Provenance: each value below was estimated by a machine-learned model emulating the named method, and none was calculated or measured. Some random noise has been added.

For reference, the estimated r2SCAN meta-GGA impurity-modified work of separation for the interface between copper (111) and sodium tantalate (010) containing C at a dose of 1.3e15 cm^-2 (remark: not checked against measurements) is about 0.3 J m⁻².
For a vacancy of W next to Ge on W's site in 2H-WS2 (P63/mmc), the estimated HSE06 hybrid DFT binding energy (positive if they attract) (between neutral defects) is 0.53 eV.
Estimated r2SCAN meta-GGA predicts the separation energy per unit area (after relaxation, impurity kept on the side that minimizes the energy) for the aluminum (001)-on-lanthanum scandate (100) interface carrying N at 0.58 monolayer coverage (remark: not checked against measurements) to be 1.96 J m⁻².
Our estimated HSE06 hybrid DFT estimate of the E_bind for neutral defects (positive = bound) for the Ag-Mo pair (Ag_{i}–Mo_{i}) in Si2N2O (Cmc21) is about 1.04 eV.
Here the impurity-modified work of separation for the copper (111)/B-terminated hafnium diboride (0001) boundary decorated with 5.2e14 atoms/cm² of H (remark: this method has passed no lab check, and failed one on pairs that react) is given by estimated r2SCAN+rVV10 as 2.90 J m⁻².
Estimated HSE06 hybrid DFT | Bi on Te's site next to Cl on Te's site in ZnTe (F-43m) | binding energy (positive if they attract) (between neutral defects) | 1.7 eV
